A fitted model's guesses for possibly hypothetical materials (not first-principles results).

ML-HSE06 hybrid DFT gives the point defect F_{S} in silicon(IV) sulfide (SiS2) (#72) (remark: further charges may be stable) a transition level above valence band (+1/0) of 1.6 eV.